Machine-learning estimates, not calculations

[surrogate r2SCAN+rVV10] P4/mmm NbIr(100) on Pnma Ca3SiO(100) (remark: this method failed a lab check: work of separation): work of interfacial separation = 2.55 J/m^2